Estimated by a model fitted to DFT

monoclinic HfO2, complex of aluminum in place of one hafnium atom and an iron atom occupying a hafnium site by ML-predicted HSE06 (remark: shallow levels aren't counted) => -1/-2 thermodynamic level (from VBM) 1.54 eV